Estimates, from a fitted model

# ML-estimated relative permittivity; ML-estimated optical dielectric constant; ML-estimated Debye temperature θ_D [K]; ML-estimated total thermal conductivity [W/(m K)]; ML-estimated enthalpy of formation [eV/atom]
CoMnNd2O6 is 17.8, 5.6, 410, 2.62, -2.81
Y0.06La0.94TaO4 (P21/c, no. 14) is 36.1, 4.59, 394, 2.04, -3.51
YSiBiO5 is 24.0, 4.12, 410, 2.22, -2.81
Mn3Rb2Te4P2S5 is 9.9, 5.5, 170, 1.02, -0.72
BiTa0.1Nb0.9Cu0.007V0.006O4.022 is 60, 5.8, 330, 1.26, -2.22
Sr2CuGe2O7 is 8.8, 3.02, 382, 3.03, -2.33
La0.8Y0.2TaIO2 is 15.2, 6.3, 235, 1.93, -2.56
P63/mcm Rb3TmGe2O7 is 8.7, 2.83, 313, 1.51, -2.44
H3PCuS5 is 6.4, 4.65, 273, 1.62, -0.28
Ge0.04Si0.96 is 11.7, 11.8, 598, 45.5, -0.05
GaLi2K3S4 is 8.7, 3.70, 296, 1.49, -1.42
Cr3GdCa4O10 (Cm, no. 8) is 15.5, 4.39, 506, 2.28, -3.02
Ir0.02Os0.98Cl2O is 14.6, 13.1, 204, 4.20, -0.76
Sr2TiGe2O8 is 20.6, 3.24, 364, 1.83, -2.77
NbNdCa2O6 is 28.5, 4.28, 473, 1.94, -3.37
MgZr2O5 is 13.7, 3.86, 575, 6.1, -3.62